Estimates, from a fitted model

# ML-estimated c-axis lattice constant [Å]; ML-estimated formation enthalpy [eV/atom]; ML-estimated Young's modulus [GPa]; ML-estimated atomic volume [Å³]
hexagonal Ir<sub>2</sub>NiSr<sub>3</sub>O<sub>9</sub> (space group No. 194) is 12.06 -1.96 112 12.3
EuNi4P2 (space group R-3m) is 6.38 -0.80 166 13.7
tetragonal Gd<sub>0.75</sub>Sm<sub>0.25</sub>Mn<sub>2</sub>Ge<sub>2</sub> (space group No. 139) is 11.20 -0.55 142 17.8
tetragonal Cu<sub>2.91</sub>S<sub>4</sub>SbZn<sub>0.09</sub> (space group No. 121) is 10.91 -0.33 70 19.7
hexagonal Ti<sub>0.9</sub>Nb<sub>0.9</sub>Hf<sub>0.2</sub>PdN<sub>0.02</sub>C<sub>0.98</sub> (space group No. 194) is 12.97 -0.68 217 13.7
tetragonal Zr<sub>2</sub>CuSb<sub>1.2</sub>As<sub>1.8</sub> (space group No. 115) is 9.18 -0.79 136 20
tetragonal AgFeF<sub>5</sub> (space group No. 85) is 6.92 -1.92 33.7 13.6
Ca5Ga5Pb (space group P-6m2) is 7.78 -0.52 71 25
BaCs2SnSe4 (space group I-42m) is 9.61 -1.38 23.6 37
tetragonal HgB<sub>2</sub>H<sub>8</sub> (space group No. 102) is 6.08 0.03 15.1 11.1
rhombohedral SmAgTe<sub>2</sub> (space group No. 166) is 8.02 -1.07 56 30
CeCu2.2Si0.46Ge1.54 (space group I4/mmm) is 10.54 -0.55 143 17.2
tetragonal YSeH (space group No. 129) is 6.02 -1.57 135 17.0
GdFeGeH (space group P4/nmm) is 7.29 -0.60 129 14.9
trigonal Y<sub>2</sub>H<sub>2</sub>Si (space group No. 164) is 6.49 -0.79 138 16.1
hexagonal Ti<sub>5.016</sub>Si<sub>2.664</sub>Cu<sub>0.16</sub>Al<sub>0.16</sub> (space group No. 193) is 5.43 -0.74 232 15.5